Formula	Functional	Remark	Young's modulus [GPa]
amorphous Hf82N18 at 1.759 g/cm³	ML-r2SCAN+rVV10	a learned potential made the glass	108
amorphous Sn58In24Ni18 oxide	ML-r2SCAN+rVV10	a learned potential made the glass	121